Machine-learning estimates for materials that may not exist (not first-principles results):

a film of YIn3 on 3C-SiC(100) was studied in ML-r²SCAN, where its interfacial energy γ equals 1.8 J m⁻².
LuSc3Cu6S9 in Imm2 was studied in ML-r²SCAN, where its bulk modulus B equals 85 GPa.
the NaTaO3/LaAl0.25Sc0.75O3 interface, (001) orientation, at the in-plane lattice constant of GdScO3 was studied in an ML model of a dielectric-dependent hybrid+SOC (remark: this method failed a lab check), where its conduction band step from NaTaO3 to LaAl0.25Sc0.75O3 equals 2.3 eV.
LaPt6Sn in Fm-3m was studied in ML-r²SCAN, where its bulk modulus B equals 188 GPa.
Within ML-r²SCAN, a film of HfNi2Ga on c-BN(001) is found to have an interfacial energy γ of 3.7 J m⁻².
Within ML-r2SCAN+rVV10 with HSE06 band edges, tetragonal Ba3SiO5(112) with a rock-salt MgO(100) overlayer is found to have a valence band step from Ba3SiO5 to MgO of -1.8 eV.
amorphous Zn85Si15 oxide was studied in ML-r²SCAN (remark: a learned potential made the glass), where its ε(0) equals 11.
Within ML-r²SCAN, CaSc3CO3 in I4132, #214 is found to have a modulus of rigidity (G) of 117 GPa.
Within ML-r²SCAN, Ba2NdTaO6 in P21/c is found to have a m_h of 5 mₑ.
Within ML-r²SCAN, TaMgAg in P-62m, #189 is found to have a bulk resistivity at room temperature of 36 μΩ-cm.
Within ML-r²SCAN, ordered TaGe0.25Si1.75 (010) in P-1, #2 is found to have an E_vac − E_F of 4.2 eV.
amorphous Al77P16Sr7 oxide was studied in ML-r2SCAN+rVV10 (remark: a learned potential made the glass), where its Young's modulus of elasticity equals 114 GPa.
Within ML-HSE, C15H14Cl2I2O2 in P-1 is found to have an estimated E_gap of 3.7 eV.
W-B glass (48 at.% B, balance W) was studied in ML-r²SCAN (remark: a learned potential made the glass), where its density equals 14.8 g/cm3.
Nb3Sb on Ga2AsP(001) was studied in ML-r2SCAN with HSE06 band edges (remark: this method failed a lab check), where its n-type Schottky barrier equals 1.0 eV.
LiPa8S17 (310) in C2/m, #12 was studied in ML-r2SCAN+rVV10, where its E_vac − E_F equals 4.4 eV.
Sr2P2TeO9 in P-1, #2 was studied in ML-r²SCAN, where its mean linear CTE at 300 K equals 12 10⁻⁶/K.
Within ML-r²SCAN, WRu3 in P-6m2 is found to have a bulk resistivity at room temperature of 18 μΩ-cm.
Sc3Si5 on CdSe(0001) was studied in ML-r²SCAN, where its interfacial energy γ equals -0.8 J m⁻².
Within ML-HSE06 with spin-orbit coupling where it matters, over all directions, InOF in Fddd, #70 is found to have an electron effective mass of 0.28 mₑ.
Within ML-r2SCAN with HSE06's shift, Ti-Zr-Bi-O glass (cation ratio Ti:Zr:Bi = 48:29:23) (remark: a learned potential made the glass; this method failed a lab check) is found to have an estimated Tauc gap energy E_T of 3.8 eV.
Sr8ZrIn2 in C2/m, #12 was studied in ML-r²SCAN, where its estimated E_gap equals 0.0 eV.
Y5RhAu4 in P4/mmm, #123 was studied in ML-r²SCAN, where its modulus of rigidity (G) equals 33 GPa.
Within ML-r²SCAN, Y6Zn5Cu8Ru3 in Fmm2 is found to have a modulus of rigidity (G) of 37 GPa.
Within ML-r²SCAN, Sr2Pd3GaAl4 in P-4m2, #115 is found to have an unscreened plasma frequency of 4.8 eV.
Within ML-r2SCAN+U, Ca4Ni4MoO3(PO4)(P2O7)3 in P1, #1 is found to have an E_form of -2.5 eV/atom.
LaCu3Ge in Cmcm, #63 was studied in ML-r²SCAN, where its unscreened plasma frequency equals 3.7 eV.
NaTi2Sb3SeI (001) in P4mm, #99 was studied in ML-r2SCAN+rVV10, where its surface energy per unit area equals 0.3 J m⁻².
Bi2MgPdO6 in P21/c, #14 was studied in ML-r²SCAN (remark: without LO-TO splitting), where its highest phonon wavenumber at q = 0 (without LO–TO splitting) equals 603 1/cm.
Within ML-r2SCAN+rVV10, K2CeSe3 in C2/m, #12 is found to have a bulk modulus B of 31 GPa.
Within ML-r²SCAN, a film of largely disordered Ta3Ca on a-Al2O3 (remark: a learned potential made the glass) is found to have a work per unit area to separate the interface without relaxation of 4.0 J m⁻².
AgTa3S6 in P321 was studied in ML-r2SCAN+rVV10, from the Fermi surface, where its average Drude plasma frequency equals 2.5 eV.